These notes report only estimates from a machine-learned model of what the named methods would give, not calculations or measurements. Some random noise has been added.

The entry for a film of Ni(111) on IrO2(110) (rutile structure) with 7.5e14 atoms/cm² of S at the interface (remark: not checked against measurements) records the estimated r2SCAN impurity-modified work of separation as 1.1 J/m2.
Evaluating the pair binding energy (energy of the isolated neutral defects minus that of the neutral pair) for the Cu-on-Mo substitution as a nearest neighbour of the Ta_Mo substitutional defect in monolayer MoSe2 with estimated HSE06 gives 0.8 eV.
For reference, the estimated r2SCAN+rVV10 relaxed work of adhesion for the Rh(001)/B-ended aluminium diboride-type NbB2(0001) interface after the addition of an amount of H equivalent to 0.81 ML (remark: this method has passed no lab check, and failed one on pairs that react) is 3.66 J/m2.
Entry for an extra vanadium atom between lattice sites with Zn substituting for Ga as its nearest neighbour in β-Ga2O3: estimated HSE06 pair binding energy (energy of the isolated neutral defects minus that of the neutral pair) = 4.3 eV.
